Approximate values from a learned model for possibly hypothetical materials (not simulated directly).

[ML-HSE06] BaYAgO3 (space group P2_1/m, monoclinic): reflectance R (hν < E_g) = 0.108
[ML-HSE06] ScAsSe2S2 (space group P-1, triclinic): reflectance R (hν < E_g) = 0.189
[ML-HSE06] Ba3TiCr3Mo2O15 (space group P-3m1): reflectance R (hν < E_g) = 0.150
[ML-HSE06] RbV(PO4)2 (space group P-42_1c, tetragonal): reflectance R (hν < E_g) = 0.078
[ML-HSE06] Sr2YVO6 (space group I4/m, tetragonal): reflectance R (hν < E_g) = 0.135
[ML-r²SCAN+U and HSE06] CrWO3 (space group R-3): reflectance R (hν < E_g) = 0.214
[ML-HSE06] Y4MnAlBiS10 (space group P6_3, hexagonal): reflectance R (hν < E_g) = 0.197
[ML-HSE06] RbNa2B6O10Cl (space group P2_12_12_1, orthorhombic): reflectance R (hν < E_g) = 0.0433
[ML-HSE06] CsLaH2Cl5 (space group P-1, triclinic): reflectance R (hν < E_g) = 0.0573
[ML-HSE06] Ra7Ti(BO3)6 (space group R-3, rhombohedral): reflectance R (hν < E_g) = 0.078
[ML-r²SCAN and r²SCAN+rVV10] BaIn4Ga2As6 (space group R-3): reflectance R (hν < E_g) = 0.331
[ML-r²SCAN and r²SCAN+rVV10] Hf2Se3S (space group P-3m1): reflectance R (hν < E_g) = 0.251
[ML-r²SCAN+rVV10 and HSE06] Sn6MnBr10 (space group P-1, triclinic): reflectance R (hν < E_g) = 0.166
[ML-PBEsol+U] La7As7O30 (space group R-3, rhombohedral): reflectance R (hν < E_g) = 0.093
[ML-r²SCAN and r²SCAN+rVV10] Mo4Se6SO (space group Pna2_1, orthorhombic): reflectance R (hν < E_g) = 0.307
[ML-r²SCAN and HSE06] Cs2KRbLi2Pb3O9 (space group C2/c): reflectance R (hν < E_g) = 0.092
[ML-r2SCAN] Zr3Ni2SnGe2Pd (space group F-43m, cubic): reflectance R (hν < E_g) = 0.407
[ML-HSE06] CaAg2GeSeS3 (space group P1, triclinic): reflectance R (hν < E_g) = 0.176
[ML-HSE06] GdDyScBW2O12 (space group P-1): reflectance R (hν < E_g) = 0.108
[ML-r2SCAN] CaAl2HfO6 (space group Pmc2_1, orthorhombic): reflectance R (hν < E_g) = 0.103
[ML-HSE06] CsBiO2 (space group C2/c, monoclinic): reflectance R (hν < E_g) = 0.092
[ML-r2SCAN] Sr8Zr4Ag8Te15S5 (space group C2/m, monoclinic): reflectance R (hν < E_g) = 0.250
[ML-HSE06] Zn2VReO8 (space group C2): reflectance R (hν < E_g) = 0.094
[ML-r²SCAN+rVV10 and HSE06] Rb2SeBr4 (space group I4/mmm, tetragonal): reflectance R (hν < E_g) = 0.084
[ML-r²SCAN+U and HSE06] HfTi4O8 (space group C2): reflectance R (hν < E_g) = 0.160
[ML-r²SCAN and r²SCAN+rVV10] Sr4In2S5 (space group Pcca, orthorhombic): reflectance R (hν < E_g) = 0.173
[ML-HSE06] Cs2SnO2 (space group P2_12_12_1, orthorhombic): reflectance R (hν < E_g) = 0.098
[ML-r²SCAN+U and HSE06] Ba3CrZr2O9 (space group C2/m, monoclinic): reflectance R (hν < E_g) = 0.143
[ML-r2SCAN] LiTaS2 (space group P63/mmc): reflectance R (hν < E_g) = 0.287
[ML-r2SCAN] lithium tetrachloroaurate(III) (space group Cc, monoclinic): reflectance R (hν < E_g) = 0.102
[ML-HSE06] In7AlP8 (space group F-43m, cubic): reflectance R (hν < E_g) = 0.246
[ML-HSE06] C2H12F6Na2O6Bi2V2 (space group P-1, triclinic): reflectance R (hν < E_g) = 0.0627